# A fitted model's guesses for materials that may not exist

Within ML-r2SCAN with HSE06 band edges, the NiAs₂/ZnO (10-10) metal-semiconductor junction (remark: this method failed a lab check) is found to have an electron Schottky barrier of 0.2 eV.
Within ML-r2SCAN with HSE06 band edges, the Ti₂Cu₃/AlGaN₂ (10-10) metal-semiconductor junction (remark: this method failed a lab check) is found to have an electron Schottky barrier of 1.3 eV.
the Mo/diamond (001) metal-semiconductor junction was studied in ML-r2SCAN with HSE06 band edges (remark: this method failed a lab check), where its electron Schottky barrier equals 4.1 eV.
YSe on GaP(001) was studied in ML-r2SCAN with HSE06 band edges (remark: this method failed a lab check), where its electron Schottky barrier equals 1.2 eV.